{"compound": "mercuric chromate", "space_group": "Cmcm, #63", "method": "ML-r2SCAN", "hole polaron stabilization energy [meV]": 116}
{"compound": "AgS", "space_group": "R3m, #160", "method": "ML-r2SCAN+rVV10 and r2SCAN", "hole polaron stabilization energy [meV]": 12.0}
{"compound": "AgGa₅Te₄S₄", "space_group": "P4̄2m, #111", "method": "ML-r2SCAN", "hole polaron stabilization energy [meV]": 27.5}
{"compound": "LiSr₄B₃N₆", "space_group": "Im3̄m, #229", "method": "ML-r2SCAN", "hole polaron stabilization energy [meV]": 160}